Machine-learning estimates, not calculations

Calculations on cobalt hopping between interstitial positions in zinc blende ZnS (F-43m) (q=+3) with ML-DFT-r2SCAN yield a migration barrier of 1.12 eV. With ML-estimated DFT-HSE06, we obtain for the iron–tantalum complex (Fe_Hf–Ta_Hf) in baddeleyite-type hafnia (remark: shallow levels aren't counted) a charge-state transition level (0/+1) referenced to the VBM of 0.9 eV. With ML-DFT-HSE06, we obtain for B migration by the interstitial mechanism in ZrO2 (P21/c) (monoclinic, charge +1) a migration barrier of 1.25 eV. Calculations on ruthenium hopping between interstitial positions in rhombohedral lithium tantalate (R3c) (q=+1) with surrogate DFT-r2SCAN yield a migration barrier of 1.54 eV. Calculations on the phosphorus–lithium complex (P_Si–Li_i) in silicon (Si) with surrogate DFT-HSE06 yield an association energy (positive if bound) for (P_Si-Li_i)⁰ from P_Si⁺¹ + Li_i⁺¹ + 2 e⁻ of -0.01 eV. With estimated DFT-HSE06, we obtain for the lithium–nitrogen complex (Li_Al–N_O) in α-aluminum oxide (R-3c) an association energy (positive if bound) for neutral pair from neutral constituents of 2.42 eV. Calculations on manganese hopping between interstitial positions in gallium phosphide (GaP) (q=+2) with ML-predicted DFT-r2SCAN yield a migration barrier of 0.83 eV. Calculations on palladium hopping between interstitial positions in hexagonal lanthana (P-3m1) (q=+2) with ML-predicted DFT-HSE06 yield a migration barrier of 1.5 eV. With ML-estimated DFT-HSE06, we obtain for B on Si's site next to interstitial Na in beta-Si3N4 (P63/m) (remark: shallow levels aren't counted) a charge-state transition level (-2/0) referenced to the VBM of 5.39 eV. With ML-predicted DFT-HSE06, we obtain for the boron–tin complex (B_Mg–Sn_Mg) in magnesium oxide (MgO) an association energy (positive if bound) for neutral pair from neutral constituents of 1.67 eV. Calculations on the titanium–nickel complex (Ti_Ga–Ni_i) in gallium nitride (GaN) with estimated DFT-HSE06 yield an association energy (positive if bound) for neutral pair from neutral constituents of 0.44 eV. With ML-DFT-HSE06, we obtain for the calcium–germanium complex (Ca_Mo–Ge_Mo) in 2H-molybdenum disulphide an association energy (positive if bound) for (Ca_Mo-Ge_Mo)⁻¹ from Ca_Mo⁻¹ + Ge_Mo⁰ of 0.74 eV. With ML-estimated DFT-HSE06, we obtain for As migration by the vacancy mechanism in ZnTe (F-43m) (zinc-blende, on Te's site, paired with a vacancy of Te, charge +1) a migration barrier of 1.64 eV. Calculations on the carbon–lithium complex (C_Si–Li_i) in α-quartz silica (P3221) with ML-predicted DFT-HSE06 yield an association energy (positive if bound) for (C_Si-Li_i)⁻² from C_Si⁰ + Li_i⁻¹ + e⁻ of 2.4 eV. With ML-estimated DFT-HSE06, we obtain for the cadmium–sodium complex (Cd_Ga–Na_Ga) in gallium arsenide (GaAs) (remark: shallow levels aren't counted) a charge-state transition level (-2/-1) under the CBM of 0.93 eV. Calculations on argon hopping between interstitial positions in zinc oxide (ZnO) (q=0) with ML-predicted DFT-r2SCAN yield a migration barrier of 0.8 eV. With ML-estimated DFT-HSE06, we obtain for N migration by the interstitial mechanism in AlAs (F-43m) (zinc-blende, charge -2) a migration barrier of 1.62 eV. Calculations on the scandium–yttrium complex (Sc_Al–Y_Al) in aluminum nitride (AlN) with ML-predicted DFT-HSE06 (remark: shallow levels aren't counted) yield a charge-state transition level (0/+1) under the CBM of 5.43 eV. With ML-DFT-HSE06, we obtain for the magnesium–platinum complex (Mg_C–Pt_Si) in 4H-silicon carbide an association energy (positive if bound) for neutral pair from neutral constituents of 2.51 eV. With ML-predicted DFT-HSE06, we obtain for the arsenic–lutetium complex (As_Ge–Lu_Ge) in zinc blende Si0.5Ge0.5 (ordered alloy) (remark: shallow levels aren't counted) a charge-state transition level (0/+1) referenced to the VBM of 0.02 eV. With ML-DFT-HSE06, we obtain for the phosphorus–nickel complex (P_O–Ni_i) in cubic scandia (remark: shallow levels aren't counted) a charge-state transition level (+5/+6) referenced to the VBM of 1.52 eV. Calculations on P migration by the vacancy mechanism in HfSiO4 (I41/amd) (zircon-type, on O's site, paired with a vacancy of O, charge 0) with estimated DFT-HSE06 yield a migration barrier of 3.33 eV. Calculations on Sr migration by the interstitial mechanism in GeO2 (P42/mnm) (rutile, charge +2) with ML-estimated DFT-r2SCAN yield a migration barrier of 0.8 eV. Calculations on the silver–nitrogen complex (Ag_Ge–N_Ge) in germanium (Ge) with ML-DFT-HSE06 (remark: shallow levels aren't counted) yield a charge-state transition level (-2/-1) referenced to the VBM of 0.72 eV. Calculations on phosphorus hopping between interstitial positions in bixbyite indium(III) oxide (Ia-3) (q=+1) with estimated DFT-r2SCAN yield a migration barrier of 1.54 eV. With estimated DFT-r2SCAN, we obtain for silicon hopping between interstitial positions in bulk 2H-tungsten diselenide (P63/mmc) (q=+2) a migration barrier of 1.33 eV. Calculations on the carbon–fluorine complex (C_Hf–F_i) in ordered Hf0.5Zr0.5O2 (Pc) (ordered alloy) with ML-predicted DFT-HSE06 yield an association energy (positive if bound) for (C_Hf-F_i)⁰ from C_Hf⁰ + F_i⁰ of 1.12 eV. Calculations on V_Cu-mediated Ca_Cu diffusion in copper (Cu) with ML-estimated DFT-r2SCAN yield a migration barrier of 1 eV. With ML-DFT-HSE06, we obtain for the boron–gallium complex (B_In–Ga_P) in indium phosphide (InP) (remark: shallow levels aren't counted) a charge-state transition level (+2/+4) under the CBM of 1.26 eV. Calculations on the aluminum–selenium complex (Al_Zn–Se_O) in IGZO (InGaZnO4) (P2/m) (ordered alloy) with ML-predicted DFT-HSE06 yield an association energy (positive if bound) for (Al_Zn-Se_O)⁺¹ from Al_Zn⁺¹ + Se_O⁰ of -0.1 eV. With estimated DFT-HSE06, we obtain for the gallium–fluorine complex (Ga_Se–F_i) in zinc selenide (ZnSe) an association energy (positive if bound) for (Ga_Se-F_i)⁰ from Ga_Se⁺¹ + F_i⁻¹ of 1.07 eV. With estimated DFT-HSE06, we obtain for the vacancy–hydrogen complex (V_N–H_i) in sinoite (disilicon dinitride oxide) an association energy (positive if bound) for (V_N-H_i)⁺² from V_N⁺¹ + H_i⁺¹ of 0.3 eV.